Estimates from a network trained on simulations for materials that may not exist (not simulated directly):

Task: estimate the ML-r2SCAN+U result for ScAlCr2O6 (R3).
Answer: rigidity modulus 116 GPa

Task: estimate the ML-HSE06 result for Al1 As2 Ga1 Ge4 (R3m, no. 160).
Answer: predicted VBM–CBM gap 0.9 eV

Q: What does ML-r²SCAN give for the (001) surface of LiSiTaO5 (Pnma)?
A: The *HCOO adsorption energy ΔE from r2SCAN is -0.1 eV.

Q: What does ML-r²SCAN give for Cu4 Ho1 Rh1 Sn2 Zn1 (P-43m, no. 215)?
A: The plasma frequency ωp is 4.6 eV.

Task: estimate the ML-r2SCAN+rVV10 result for the Sc(0001)–fluorite-structured CoSi2(110) interface (remark: this method failed a lab check).
Answer: work of separation 4.2 J/m2

Q: What does ML-r²SCAN give for Cs4 Hf3 O9 (P-1, no. 2)?
A: The r2SCAN-calculated ε_inf is 3.1.

Q: What does ML-r²SCAN give for Au2 Sc3 Zn1 (Pnma, no. 62)?
A: The compression modulus is 94 GPa.

Q: What does ML-r²SCAN give for NiRh6Ga (I4/mmm)?
A: The plasma frequency ωp is 4.1 eV.

Q: What does ML-r²SCAN give for crystalline RuAlTi2 on amorphous Al2O3 with 7 O/nm² between them (remark: a learned potential made the glass)?
A: The unrelaxed interfacial separation energy per unit area is 2.6 J/m2.

Task: estimate the ML-HSE06 result for a (11-20)-oriented La4 Ni1 O6 surface (R-3c, no. 167) (from the bulk band edges).
Answer: valence band maximum below the vacuum level 3.3 eV

Q: What does ML-r2SCAN+rVV10 with HSE06 band edges give for As on P's site in ZnSnAsP (I212121) (in the growth that favours it most) (remark: further charges may be stable)?
A: The E_form (EF at midgap) is 0.0 eV.

Task: estimate the ML-r²SCAN result for huntite-type NdAl3(BO3)4.
Answer: high-frequency dielectric constant ε∞ 3.2